Approximate values from a learned model for real and hypothetical materials (not simulated directly)

| Compound | Symmetry | Case | Functional | Remark | Result |
|---|---|---|---|---|---|
| a-Al2O3 with a crystalline WAlC2 overlayer, with 7 O/nm² at the interface | - | - | ML-r2SCAN | a learned potential made the glass; this method failed a lab check | effective work function 4.50 eV |
| C6H6N4 | P21/c | (110) surface | ML-r2SCAN+rVV10 | - | ionization energy 5.78 eV |
| YScTa4Cu2S10 | P1, No. 1 | - | ML-r2SCAN | - | mean electron mass 0.80 m_e |
| Ba3In2O6 | I4/mmm | (001) surface, from the bulk band edges | ML-HSE06 | - | ionization energy 4.96 eV |
| non-crystalline Se0.45Te0.41Ga0.14 | - | - | an ML model of a learned potential | - | density 5.04 g/cm³ |
| chromium indium aluminum nitride (CrIn3Al8N12) | P1, No. 1 | - | ML-HSE06 | - | predicted band gap 2.09 eV |
| Be2ZnSiTeS3 | Cm, No. 8 | - | ML-r2SCAN | without LO-TO splitting | top optical phonon 585 cm-1 |
| hafnium titanium carbide (Hf5TiC6) | P4/mmm, No. 123 | (312) face | ML-r2SCAN | - | surface energy 2.01 J/m2 |